Estimates for ideal, clean interfaces

I41/amd ScVO4(101) on Fm-3m SrF2(111) by ML-r²SCAN+rVV10 → work of separation 0.95 J/m2
Pm-3m CsPbF3(100) on Pnma ThS2(011) by ML-r²SCAN+rVV10 → work of separation 0.78 J/m2
film of ScRh3 (100) on CuInS2 (110) by ML-r²SCAN+rVV10 (remark: this method failed a lab check: work of separation) → work of separation 2.51 J/m2
film of ScB2 (10-11) on YbIn (111) by ML-r²SCAN+rVV10 → work of separation 2.51 J/m2
film of Mo (110) on Rb2P3 (111) by ML-r²SCAN+rVV10 (remark: this method failed a lab check: work of separation) → work of separation 1.91 J/m2
film of Os (0001) on Gd2BiO2 (001) by ML-r²SCAN+rVV10 → work of separation 3.45 J/m2
film of Ni3Si (110) on MgCu2 (111) by ML-r²SCAN+rVV10 → work of separation 3.72 J/m2
Pm-3m Fe4N(110) on Fddd Sc2S3(001) by ML-r²SCAN+rVV10 (remark: this method failed a lab check: work of separation) → work of separation 1.9 J/m2
film of Ti2Se (010) on Ca2SnO4 (010) by ML-r²SCAN+rVV10 (remark: this method failed a lab check: work of separation) → work of separation 3.89 J/m2
film of VN (100) on GeSe (100) by ML-r²SCAN+rVV10 (remark: this method failed a lab check: work of separation) → work of separation 0.88 J/m2
film of InTe (111) on Ho2O2Se (01-11) by ML-r²SCAN+rVV10 (remark: this method failed a lab check: work of separation) → work of separation 0.59 J/m2
film of ScS (100) on Sr2Si (001) by ML-r²SCAN+rVV10 (remark: this method failed a lab check: work of separation) → work of separation 0.63 J/m2